Q: What does ML-r2SCAN+rVV10 give for the (100) surface of Li3NiSn6Te10 (Pnma)?
A: The work function is 4.9 eV.

Q: What does ML-r2SCAN+rVV10 give for La₃RuAg(100) surface (No. 62)?
A: The work function is 2.7 eV.